{"formula": "LiVSe2", "sg": "P-4m2, No. 115", "xc": "ML-r2SCAN+rVV10", "product of resistivity and electron mean free path along the least favourable axis [×10⁻¹⁶ Ω m²]": 318}